# Properties predicted by machine learning for known or invented materials

With ML-HSE, we obtain for Be2CdTe6Tl6 [P2_1/c, no. 14] a predicted minimum direct band gap of 1.44 eV.
Calculations on O19Ti6Tl3 [P1, no. 1] with ML-r²SCAN yield a predicted minimum direct band gap of 0.77 eV.
Calculations on AgAlMg2O4 [I-42m, no. 121] with ML-HSE yield a predicted minimum direct band gap of 3.42 eV.
Calculations on Cd6Hg3Mg3Se4Sn5Te13 [P2, no. 3] with ML-HSE yield a predicted minimum direct band gap of 1.25 eV.
With ML-r²SCAN, we obtain for CaCuSSe2Y [Cmcm, no. 63] a predicted minimum direct band gap of 1.56 eV.
Calculations on BBiO6PbY [P-1, no. 2] with ML-HSE yield a predicted minimum direct band gap of 2.30 eV.
With ML-HSE, we obtain for (H2Cl)2(As4Cl4) [P-1] a predicted minimum direct band gap of 3.70 eV.
With ML-r²SCAN, we obtain for AcAlGaPSb2 [R3m, no. 160] a predicted minimum direct band gap of 0.69 eV.